Estimates for ideal, clean interfaces

formula  functional  remark  result
cubic HfW2(110) with a hexagonal MoP(10-11) overlayer  estimated r2SCAN+rVV10  -  work of separation (WoS) 4.79 J/m2
Pm-3m TiIr3(100) on R-3m Ba3V2O8(01-12)  estimated r2SCAN+rVV10  this method failed a lab check: work of separation  work of separation (WoS) 1.21 J/m2
Pt(001) on NiSi(011) (MnP structure)  estimated r2SCAN+rVV10  this method has passed no lab check, and failed one on pairs that react  interfacial cleavage energy 4.41 J/m2
orthorhombic Pd3Te2(110) with an orthorhombic Ir2Si(001) overlayer  estimated r2SCAN+rVV10  -  work of separation (WoS) 2.4 J/m2
P63/mmc AuSn(0001) on I-42m V3S(110)  estimated r2SCAN+rVV10  -  work of separation (WoS) 2.2 J/m2
B1 LiF(100) with a tetragonal Pt2Si(101) overlayer  estimated r2SCAN+rVV10  this method failed a lab check: work of separation  work of separation (WoS) 0.34 J/m2
P-6m2 LiPd(10-11) on P212121 Ag2GeO3(001)  estimated r2SCAN+rVV10  this method failed a lab check: work of separation  work of separation (WoS) 2.64 J/m2
cubic BaO(100) with a hexagonal NbSe2(0001) overlayer  estimated r2SCAN+rVV10  this method failed a lab check: work of separation  work of separation (WoS) 0.58 J/m2
interface between Au(001) and CaSnO3(001)  estimated r2SCAN+rVV10  this method failed a lab check: a work of adhesion's change between two substrates  interfacial cleavage energy 1.05 J/m2
Pm-3m TbHg(110) on Fm-3m Co(110)  estimated r2SCAN+rVV10  -  work of separation (WoS) 3.14 J/m2
orthorhombic CaAg(010) with a cubic ZrRh3(100) overlayer  estimated r2SCAN+rVV10  -  work of separation (WoS) 2.69 J/m2
P-6m2 ZrTe(11-20) on P2/c ZnWO4(110)  estimated r2SCAN+rVV10  this method failed a lab check: work of separation  work of separation (WoS) 1.55 J/m2
cubic Mg2Si(110) with an orthorhombic LaGaO3(100) overlayer  estimated r2SCAN+rVV10  -  work of separation (WoS) 1.64 J/m2
R-3m NaHoS2(10-14) on Fm-3m PrN(100)  estimated r2SCAN+rVV10  -  work of separation (WoS) 0.91 J/m2
trigonal SiO2(10-10) with a tetragonal NbPd3(112) overlayer  estimated r2SCAN+rVV10  this method failed a lab check: work of separation  work of separation (WoS) 3.19 J/m2
interface between Sc(0001) and Mg-terminated MgB2(0001)  estimated r2SCAN+rVV10  this method has passed no lab check, and failed one on pairs that react  interfacial cleavage energy 2.14 J/m2
ε-Ni3N(0001) with an orthorhombic BiTi8O7(010) overlayer  estimated r2SCAN+rVV10  -  work of separation (WoS) 3.09 J/m2
monoclinic ZrS3(001) with a rhombohedral Y2C(0001) overlayer  estimated r2SCAN+rVV10  this method failed a lab check: work of separation  work of separation (WoS) 2.86 J/m2
tetragonal HfH2(112) with a cubic Cu3Au(100) overlayer  estimated r2SCAN+rVV10  -  work of separation (WoS) 2.63 J/m2
Pbcn W2C(010) on P6322 BaAl2O4(0001)  estimated r2SCAN+rVV10  this method failed a lab check: work of separation  work of separation (WoS) 2.4 J/m2
Pnma ZrPtGe(100) on Pm-3m TmAu(110)  estimated r2SCAN+rVV10  -  work of separation (WoS) 2.98 J/m2
hexagonal ZnO(11-20) with a CsCl-type TbMg(110) overlayer  estimated r2SCAN+rVV10  this method failed a lab check: work of separation  work of separation (WoS) 2.69 J/m2
orthorhombic KCuO2(010) with a tetragonal TlSe(211) overlayer  estimated r2SCAN+rVV10  -  work of separation (WoS) 0.46 J/m2
tetragonal Sr3Ti2O7(001) with a cubic CoSi2(110) overlayer  estimated r2SCAN+rVV10  this method failed a lab check: work of separation  work of separation (WoS) 0.84 J/m2